Approximate values from a learned model for real and hypothetical materials (not calculations)

Task: estimate the ML-r²SCAN+rVV10 result for the (132) surface of K5Pa4Rh12Si12 (Cmmm).
Answer: work function 3.1 eV

Q: What does an ML model of a dielectric-dependent hybrid + SOC give for the Pb₀.₅Ca₀.₅HfO₃–K₀.₅Ag₀.₅Ta₀.₂₅Nb₀.₇₅O₃ heterointerface on a (001) K₀.₅Na₀.₅NbO₃ substrate (remark: this method failed a lab check)?
A: The VBO (Ca₀.₅Pb₀.₅HfO₃ − K₀.₅Ag₀.₅Ta₀.₂₅Nb₀.₇₅O₃) is 0.8 eV.

Q: What does ML-DFT-r2SCAN give for the ScRu–aluminum phosphide (001) interface?
A: The interfacial energy is -0.2 J/m^2.

Task: estimate the ML-DFT-r2SCAN result for amorphous Ga₂O₃–SnO₂ (36.1 mol% Ga₂O₃, 63.9 mol% SnO₂) (remark: a learned potential made the glass).
Answer: dielectric constant κ (static) 13

Q: What does ML-r²SCAN+rVV10 give for Na₂CeY₃Pu₂GaS₇ (Pm)?
A: The predicted bandgap is 0.0 eV.

Q: What does ML-DFT-r2SCAN give for a (101) slab of Ca₂Cu₃ (Immm)?
A: The CH₃ adsorption energy (r2SCAN) is 0.2 eV.

Task: estimate the ML-DFT-r2SCAN result for Si4Ni3Ag3Pt3S11 (P2/m).
Answer: free-carrier plasma frequency 1.5 eV

Q: What does ML-DFT-r2SCAN give for Mg₃(PO₄)₂ (P2₁/c)?
A: The predicted bandgap is 5.9 eV.